Calculated results with some random noise added

crystal & system & method & remark & pair binding energy for a Fermi level at the host's own trapped hole's level [eV] \\
\hline
polar orthorhombic HfO2 & Al_Hf-Y_Hf pair & approximate HSE06 & the host may rearrange around Al_Hf–Y_Hf(+2); the host may rearrange around Al_Hf(+1); the host may rearrange around Y_Hf(+1) & 1.72 \\